All results below come from a machine-learned surrogate that estimates what the named method would give; none is a calculation or measurement. Some random noise has been added.

The binding energy of the added interstitial that estimated HSE06 assigns to a vacancy with two Be on neighbouring lattice sites in Si with an interstitial Li atom attached (remark: all defects neutral) is about 1.9 eV.
The interface segregation energy (referenced to the dopant inside the semiconductor, negative if the best interface site attracts it) obtained with estimated r2SCAN for interstitial B at the plane of contact between Pt3In (relaxed from COD 9009698) and Si(110) (remark: an idealized interface) is about -3.0 eV.
The estimated r2SCAN+rVV10 prediction for the interfacial work of separation of AgMg(110) deposited over 4.1 O atoms per square nanometre on CuAl2-type W2B(101) (remark: this method has passed no lab check, and failed one on pairs that react) is 2.28 J/m2.
At the estimated HSE06 level, the neutral-state binding energy for a defect pair in Al2O3 (C2/m) with one F atom in an interstitial position next to a single Sc interstitial is 5.7 eV.
According to estimated r2SCAN, the relaxed adhesion energy (work per area to split the interface, minimized over which surface keeps the impurity) for a layer of Cu(001) on a substrate of V2C(111) (ζ-Fe2N structure) with S at 1/4 monolayer coverage sandwiched between them (remark: not checked against measurements) equals 1.07 J/m².
For reference, the estimated HSE06 binding energy for the S interstitial next to the Cl-on-As substitution in zinc-blende BAs (remark: all defects neutral) is about 3.3 eV.
Our estimated HSE06 estimate of the capture energy (drop in energy on adding one neutral interstitial to the neutral cluster) for one vanadium atom in an interstitial position trapped by a vacant site bordered by four S in substitutional positions in silicon is 0.7 eV.
The segregation energy (final minus initial energy as the dopant leaves the semiconductor interior for the best interface site) for Ge occupying one Si site at the plane of contact between K and Si(111) (remark: an idealized interface), according to estimated r2SCAN, is -0.5 eV.
In estimated HSE06, the binding energy (drop in energy from two distant neutral defects to one neutral pair) associated with the nearest-neighbour configuration of an adsorbed Mn atom and a single Ni adatom in monolayer MoTe2 is about 1.49 eV.
Entry for Al3Sc(111) on Ti-ended aluminium diboride-type TiB2(0001) with F impurities at 4.9e14 cm⁻² trapped beneath the film (remark: not checked against measurements): estimated r2SCAN work of separation = 1.41 J/m2.
The value we adopt for the estimated HSE06 defect-defect binding energy of the nearest-neighbour pair of one F atom in an interstitial position and the Ta_i defect in 3C-SiC (remark: all defects neutral) is 2.3 eV.
Estimated r2SCAN work of separation after relaxation for W(110) bonded to Al2SiO5(001) (andalusite structure) with 3.3 atoms of P per square nanometre in between (remark: not checked against measurements): 0.9 J/m².
Entry for the Re_Al substitutional defect with substitutional Y on the Al site as its nearest neighbour in θ-Al2O3: estimated HSE06 binding energy (cost of moving the two defects far apart, all species neutral) = 1.07 eV.
With estimated HSE06, the binding energy for one N atom in an interstitial position adjacent to substitutional Ru on the La site in La2O3 (P-3m1) (remark: all defects neutral) is 2.5 eV.
For Hf on the Ge sublattice next to the Au interstitial in SiGe (F-43m) (remark: all defects neutral), we find the estimated HSE06 pairwise binding energy to be about 2.8 eV.
For one Ru atom in an interstitial position directly beside one vanadium atom in an interstitial position in germanium, the binding energy (cost of moving the two defects far apart, all species neutral) at the estimated HSE06 level of theory is 1.7 eV.
